Wherever a method is named below, the value is a machine-learned estimate of what it would give, not a calculation or measurement. Some random noise has been added.

For a system consisting of one Cl atom in an interstitial position at the boundary between Ge(001) and a film of TaN (rock salt) (remark: an idealized interface), the surrogate r2SCAN dopant segregation energy is -2.7 eV.
Method: surrogate r2SCAN; property: solute segregation energy (energy with the dopant at its preferred interface site less that with it in the semiconductor); structure: a single In atom replacing Si at the interface between Au and Si(110) (remark: an idealized interface); value: -1.4 eV.
Based on surrogate r2SCAN, the interfacial segregation energy for the Zn-on-Si substitution at an interface site in the amorphous Ga0.9Al0.1O1.5/Si(001) stack (remark: an idealized interface; a learned potential made the glass) is estimated at -0.1 eV.
For the interface segregation energy (referenced to the dopant inside the semiconductor, negative if the best interface site attracts it) for a single Zr interstitial at the boundary between Si(001) and a film of Tl (remark: an idealized interface), the surrogate r2SCAN value is -1.63 eV.
The surrogate r2SCAN value of the interface segregation energy (referenced to the dopant inside the semiconductor, negative if the best interface site attracts it) for the Ni3Ge/Ge(110) heterointerface hosting the Cl interstitial (remark: an idealized interface) is about -2.9 eV.
Turning to the WSi2 (MoSi2 type)/Ge(110) heterointerface hosting B on the Ge sublattice (remark: an idealized interface), the surrogate r2SCAN segregation energy per dopant atom amounts to -0.7 eV.
